Rough figures, taken from calculations and perturbed at random.

Note that the approximate DFT-r2SCAN segregation energy at the most favorable site for indium in copper at 650 K is about -1.0 eV.
Note that the approximate DFT-r2SCAN segregation energy at the most favorable site for B in Ir at 650 K is -1.58 eV.
Turning to calcium in silver at 400 K, the approximate DFT-r2SCAN segregation energy at the most favorable site amounts to -0.6 eV.
This section concerns S in W at 750 K, whose segregation energy at the most favorable site in approximate DFT-r2SCAN is -3.6 eV.
The approximate DFT-r2SCAN data give the segregation energy at the most favorable site for Br in Ir at 400 K as -2.45 eV.
The approximate DFT-r2SCAN number for the segregation energy at the most favorable site of lithium in palladium at 800 K is about -0.09 eV.
